Machine-learning estimates, not calculations

sapphire (alumina), Cd_Al-Si_O pair; estimated HSE06 (remark: shallow levels aren't counted); E(+3/+1) - E_VBM 3.05 eV
IGZO (P2/m, #10), Fe_In-O_i pair, ordered alloy phase; ML-estimated HSE06; complex binding energy for Fe_In⁻¹ + O_i⁰ ⇌ (Fe_In–O_i)⁻¹ (positive means attraction) 0.45 eV